GaAl [P2_12_12_1, #19]
functional: ML-DFT-r2SCAN
E_form: 0.07 eV atom⁻¹

CuSi [Pm-3m, #221]
functional: ML-DFT-PBEsol
resistivity ρ at 300 K: 8.7 μΩ cm

Sc2In4Fe3Ag18 [P2/m, #10]
functional: ML-DFT-r2SCAN
E_form: -0.01 eV atom⁻¹

C10Ga12O4 [P21]
functional: ML-r²SCAN+rVV10
hole effective mass: 1.27 m_0